Estimated by a model fitted to DFT

According to ML-estimated HSE06, interstitial Co diffusion in HfO2 [P21/c] (monoclinic, charge +3) has a migration enthalpy of 3.79 eV.
At the surrogate HSE06 level, the B_Si-F_C complex in 4H-SiC shows a binding energy at E_F = the conduction band's bottom of 1.25 eV.
According to surrogate HSE06, La on Al's site next to interstitial N in wurtzite AlN has a stabilization energy of the pair in La_Al(0) + N_i(-1) → La_Al–N_i(-1) of 0.48 eV.
According to ML-estimated HSE06, La on Ga's site next to a vacancy of N in wurtzite GaN has a binding energy (positive if they attract) (La_Ga(0) + v_N(+3) → La_Ga–v_N(+3)) of 1.42 eV.
At the ML-estimated HSE06 level, In on Al's site next to interstitial K in sapphire (Al2O3) shows a fixed-charge binding energy for In_Al(0) + K_i(+1) → In_Al–K_i(+1) of 0.11 eV.